Surrogate-model predictions for known or invented materials (not simulated directly)

ML-r2SCAN gives a (10-10)-oriented surface of TaWC₂ (No. 187) a γ_surf of 2.8 J m-2.
ML-r2SCAN gives a (001)-oriented surface of Y₈Pd₂Zn (No. 42) a γ_surf of 1.1 J m-2.
ML-r2SCAN+rVV10 gives the (001) surface of Cs2Ce6Pa3Po4S18 (C2/m) a γ_surf of 0.2 J m-2.
ML-r2SCAN predicts that a (010)-oriented surface of CsB₉ (No. 12) has a γ_surf of 1.4 J m-2.
ML-r2SCAN gives a (201)-oriented surface of Fe₂IrB₂ (No. 127) a γ_surf of 2.1 J m-2.
ML-PBEsol gives a (11-20)-oriented surface of Y₈CoGa₃ (No. 186) a γ_surf of 1.2 J m-2.
ML-r2SCAN gives a (311)-oriented surface of rocksalt BiSe a γ_surf of 0.1 J m-2.
ML-r2SCAN predicts that a (110)-oriented surface of CaPdSb₂ (No. 123) has a γ_surf of 0.5 J m-2.
ML-r2SCAN+rVV10 gives a (100)-oriented surface of As₃Se₄ (No. 221) a γ_surf of 0.2 J m-2.
ML-r2SCAN predicts that a (110)-oriented surface of NbCoCuIn (No. 216) has a γ_surf of 1.8 J m-2.
ML-r2SCAN predicts that a (210)-oriented surface of Ru₃Ni (No. 123) has a γ_surf of 2.7 J m-2.
ML-r2SCAN gives a (010)-oriented surface of MgAu₂HfO₄ (No. 13) a γ_surf of 0.9 J m-2.
ML-r2SCAN gives a (100)-oriented surface of AgCl (No. 225) a γ_surf of 0.2 J m-2.
ML-r2SCAN gives a (110)-oriented surface of BeCO₂ (No. 119) a γ_surf of 0.4 J m-2.
ML-r2SCAN gives a (103)-oriented surface of Co₃GaAl₂ (No. 47) a γ_surf of 2.2 J m-2.
ML-r2SCAN predicts that a (112)-oriented surface of Na₂Mo₂Se₇ (No. 64) has a γ_surf of 0.2 J m-2.
ML-r2SCAN gives a (010)-oriented surface of Y₂Ir (No. 62) a γ_surf of 1.1 J m-2.
ML-r2SCAN gives a (10-10)-oriented surface of YRh₂Ir (No. 166) a γ_surf of 2.1 J m-2.
ML-PBEsol gives a (211)-oriented surface of ScPtZn₂ (No. 225) a γ_surf of 1.5 J m-2.
ML-r2SCAN gives a (10-2)-oriented surface of Sm₂CaCu (No. 11) a γ_surf of 0.8 J m-2.
ML-r2SCAN gives a (012)-oriented surface of V₅PdSi₂ (No. 69) a γ_surf of 2.4 J m-2.
ML-r2SCAN predicts that a (30-1)-oriented surface of LuAl₃₁Sb₁₆P₁₆ (No. 5) has a γ_surf of 0.8 J m-2.
ML-r2SCAN gives a (001)-oriented surface of RbBa₂Sr₂Ca₂H₅O₄ (No. 139) a γ_surf of 0.2 J m-2.
ML-r2SCAN gives a (20-25)-oriented surface of W₄Cr (No. 166) a γ_surf of 3.6 J m-2.
ML-r2SCAN gives a (101)-oriented surface of BaCuZr₂O₆ (No. 6) a γ_surf of 1.1 J m-2.
ML-r2SCAN predicts that a (211)-oriented surface of TiMoTc₂ (No. 225) has a γ_surf of 3.3 J m-2.
ML-r2SCAN gives a (001)-oriented surface of YRu₂Ge₂ (No. 139) a γ_surf of 1.3 J m-2.
ML-r2SCAN gives the (213) surface of IrBe3 (I4/mmm) a γ_surf of 2.3 J m-2.
ML-r2SCAN+rVV10 predicts that a (100)-oriented surface of Pt₂PdGe (No. 225) has a γ_surf of 1.7 J m-2.
ML-r2SCAN gives a (010)-oriented surface of NaLi₃Pa₂O₄ (No. 6) a γ_surf of 0.8 J m-2.
ML-r2SCAN+U predicts that a (01-1)-oriented surface of SrCdMn(PO₄)₂ (No. 2) has a γ_surf of 0.6 J m-2.
ML-r2SCAN+rVV10 gives a (111)-oriented surface of ordered AlSb₀.₂₅As₀.₇₅ (No. 63) a γ_surf of 0.9 J m-2.